Estimates, from a fitted model

ML-estimated band gap [electron volts]:
K3AgGe3Te8 = 0.93
AlAg2SnS4 = 2.24
SrGeN2 = 3.36
Pb2Pd3.3Ru0.7O9F2 = 1.10
Sn2S9 (space group C2/c) = 2.19
ordered ZnS0.25Se0.5Te0.25 = 2.45
Ag2CoSI2 = 1.78
Lu0.8Yb0.2PO4 = 5.73
NaK2BiI6 = 1.87
Cs2GeF2(TeBr3)2 = 2.18
SrNd2Ti3O10 = 3.32
Bi2SeS2 (space group Pnma) = 0.76
K2PdW3Se6Br11 = 1.65
AlYbCl6 = 4.01
LuC5IO7 = 4.35
Cd0.1Ba0.9Se = 3.08
BaAg2As4O12 = 2.92
KScTe2 = 1.67
Ca2Sr(BO3)2 = 6.60
Sc2GeS5 = 2.15
K2Zn6PtSe4S4 = 2.03
Dy3AgSiSe7 = 2.04
Y6Mg(SiSe7)2 = 2.11
Ba2ZnMoS6 = 1.52
TeF0.19O2.81 = 3.30
NaHg2F3 = 2.84
BaSnMgS4 (space group Ama2) = 2.92
K1.8Rb0.2S = 2.46
Sr2TaBiO6 = 3.02
Eu0.4Er1.6Ge2O7 = 3.99
CsYHgO3 = 3.55
Rb1.12Na0.88ReCl6 = 1.97